All values below are estimates from a machine-learned model of what the named method would give, not calculations or measurements. Some random noise has been added.

For nitrogen occupying one Si site sitting between the Mg film and the Si(001) surface (remark: an idealized interface), the interfacial segregation energy expected from ML-predicted DFT-r2SCAN is about -3.0 eV.
Evaluating the binding energy (positive if they attract) (between neutral defects) for Ru on Si's site next to interstitial Pd in zinc-blende SiGe (F-43m, an ordered alloy) with ML-predicted DFT-HSE06 gives 1.41 eV.
ML-predicted DFT-HSE06 | the Al–S complex (Al_Ge–Sᵢ) in zinc-blende Si₀.₅Ge₀.₅ (chemically ordered alloy) | pair binding energy (neutral pair from neutral constituents, isolated defects minus complex) | about 0.7 eV
Method: ML-predicted r²SCAN+rVV10; property: relaxed interfacial work of separation; structure: an interface holding an amount of nitrogen equivalent to 2/3 ML between Mo(110) and Ga$_{2}$O$_{3}$(100) (β-gallia structure) (remark: this method failed a lab check: a work of adhesion's change between two substrates); value: 1.17 J m⁻².
With ML-predicted DFT-r2SCAN, the segregation energy (best interface site versus semiconductor bulk, negative values favour pile-up) for the S_i defect sitting between the TiGe$_{2}$ film and the Si(111) surface (remark: an idealized interface) is -3.31 eV.
The predicted segregation energy (best interface site versus semiconductor bulk, negative values favour pile-up) for an interstitial fluorine atom at the junction of La$_{0.6}$Sc$_{0.4}$O$_{1.5}$ and SiGe(001) (remark: an idealized interface; a learned potential made the glass), using ML-predicted DFT-r2SCAN, is -1.9 eV.
Evaluating the pairing energy (positive = bound) for neutral pair from neutral constituents for Bi on Si's site next to interstitial Nb in zinc-blende SiGe (F-43m, an ordered alloy) with ML-predicted DFT-HSE06 gives -0.1 eV.
Density functional theory with ML-predicted DFT-r2SCAN puts the interface segregation energy for beryllium substituting for Si at the junction of Au$_{2}$Ga and Si(001) (remark: an idealized interface) at -1.17 eV.
Next is the Au(111)/NbN(001) (rock salt type) boundary decorated with fluorine at 6.6 atoms per nm² (remark: not checked against measurements), where ML-predicted DFT-r2SCAN puts the relaxed work of separation at 0.2 J m⁻².
If ML-predicted DFT-r2SCAN is used for the arsenic-on-Si substitution where Os meets Si(001) (remark: an idealized interface), the resulting segregation energy is -0.71 eV.
For RuAl(110) in contact with ZrO$_{2}$(111) (baddeleyite structure) across an interface containing manganese at 10.1 atoms per nm² (remark: not checked against measurements), ML-predicted DFT-r2SCAN gives the interfacial work of separation (both surfaces relaxed, impurity retained by the one that binds it more strongly) as 2.0 J m⁻².
Property: work of separation (relaxed, with the impurity staying on whichever surface gives the lower energy); system: Ag(001) deposited over 0.95 ML of oxygen on Ti-terminated Ti$_{2}$SC(0001) (211 MAX type) (remark: this method has passed no lab check, and failed one on pairs that react); ML-predicted r²SCAN+rVV10 value: 0.98 J m⁻².
The binding energy (positive if they attract) (between neutral defects) for a complex of a substitutional tin atom and a sodium interstitial in silicon-I, according to ML-predicted DFT-HSE06, is 0.4 eV.
We report the ML-predicted DFT-HSE06 pair binding energy for neutral pair from neutral constituents (> 0 is attractive) for the (Bi_Si–Ge_Si) defect complex in Si-I as about -0.11 eV.
Turning to phosphorus on the oxygen site complexed with a native oxygen interstitial in rutile TiO2, the ML-predicted DFT-HSE06 binding energy (energy released on pairing) for neutral pair from neutral constituents amounts to 3.94 eV.
We report the ML-predicted DFT-HSE06 trap binding energy (last interstitial only, all species neutral, positive if trapped) for a single zinc interstitial added to a cluster of one N substituted next to a vacancy in diamond-cubic Ge (Fd-3m) as 4.1 eV.
For a pair made of a hafnium substitutional and a molybdenum substitutional (Hf_Si–Mo_Si) in diamond cubic Si, we find the ML-predicted DFT-HSE06 binding energy (positive if they attract) (between neutral defects) to be 2.10 eV.
Density functional theory with ML-predicted DFT-r2SCAN puts the best-site segregation energy (interface minus semiconductor interior) for tellurium on the Si sublattice at the SiGe(110) face beneath a layer of V (remark: an idealized interface) at about -2.3 eV.
